Approximate values: calculated results with some random noise added.

At the approximate HSE06 hybrid DFT level, the binding energy (positive if they attract) (between neutral defects) for Ti at the Al position next to interstitial H in 2H-AlN is about 2.52 eV.
As for Si at the In position next to interstitial O in bixbyite In2O3 (No. 206), the transition level above valence band (+1/-1) with approximate r2SCAN meta-GGA comes out at 1.19 eV.
The partition energy (inside In0.25Ga0.75As less inside GaAs) for Sn substituting for Ga or In at the In0.25Ga0.75As/GaAs(001) interface (2D concentration of 1.56×10¹⁴ atoms per cm²), according to approximate HSE06 hybrid DFT, is about -0.23 eV.
The segregation energy from the bulk that approximate HSE06 + SOC assigns to Se for Si in the film (site 2, with 5 Ti and 2 Si as neighbours) at a contact of amorphous Ti0.50Si0.50 on Si, wide sample 4 is about -1.18 eV.
What does approximate HSE06 hybrid DFT give for the energy relative to the main interface site (in place of Ga, in the first atomic layer of GaN) of Mg substituting for Al or Ga at the Al0.25Ga0.75N/GaN(0001) interface (2D concentration of 2.85×10¹⁴ atoms per cm²)? about -0.04 eV.
[approximate r²SCAN+rVV10] The work of separation for the Sc2Te3(001)/orthorhombic BaTiO3(010) interface is 1.66 J/m².
Evaluating the segregation energy per defect for a Σ19(331) boundary in iridium with the atom at its large-volume site removed with approximate r2SCAN meta-GGA gives about -1.23 eV.
Approximate HSE06 hybrid DFT metastable transition level below conduction band (+1/0) for W at the In position next to a vacant In site in cubic In2O3: about 1.65 eV.
Approximate r²SCAN+rVV10 | the PbWO4(101)/CuPd(110) interface (remark: this method failed a lab check: a work of adhesion's change between two substrates) | work of separation | about 1.10 J/m²
